Wherever a method is named below, the value is a machine-learned estimate of what it would give, not a calculation or measurement. Some random noise has been added.

Modelling a layer of Pd(001) on a substrate of rock salt-type MgO(110) with an amount of N equivalent to 3/4 ML sandwiched between them (remark: not checked against measurements) with ML-estimated r2SCAN, one finds that the work of separation is 0.1 J/m².
For the nearest-neighbour pair of Ru at a site normally held by Ce and an interstitial Fe atom in CeO2, the ML-estimated HSE06 pair binding strength (energy by which the neutral pair lies below its separate neutral constituents) is 3.3 eV.
The predicted binding energy (neutral pair relative to its separate neutral parts, positive if bound) for Y2O3 in which a vacancy on the O sublattice has captured the Pd_i defect, using ML-estimated HSE06, is about 3.5 eV.
Within ML-estimated r2SCAN, the segregation energy (dopant energy at the best interface site minus that inside the semiconductor) for the Zr_i defect where Tl meets Si(001) (remark: an idealized interface) comes to -1.42 eV.
For a system consisting of interstitial Ru at the SiGe(001) face beneath a layer of amorphous ScTaO4 (remark: an idealized interface; a learned potential made the glass), the ML-estimated r2SCAN interface segregation energy (lowest-energy interface site minus semiconductor bulk site) is 0.1 eV.
Turning to cubic BN in which the B monovacancy has captured an interstitial Ni atom (remark: all defects neutral), the ML-estimated HSE06 binding energy amounts to about 11.4 eV.
With the ML-estimated HSE06 functional, the defect-defect binding energy for the Cl_i defect adjacent to interstitial Mn in rhombohedral LaAlO3 (remark: all defects neutral) works out to about 4.2 eV.
The table lists the ML-estimated HSE06 association energy (energy released on pairing, with all species neutral) for the nearest-neighbour pair of one Cl atom in an interstitial position and a single Ru interstitial in In2O3 as 2.56 eV.
In ML-estimated r2SCAN+rVV10, the interfacial work of separation (both surfaces relaxed, impurity retained by the one that binds it more strongly) associated with the Sr(111)/N-ended Ta2N(-12-11) (ε-Fe2N structure) junction incorporating a sheet density of 8.8e14 Al atoms per cm² (remark: this method has passed no lab check, and failed one on pairs that react) is 1.9 J/m².
Based on ML-estimated r2SCAN, the relaxed film-substrate work of separation for CaF2(111) (fluorite structure) coated with Co(0001), with 9.2 atoms/nm² of F at the boundary (remark: not checked against measurements) is estimated at about 0.38 J/m².
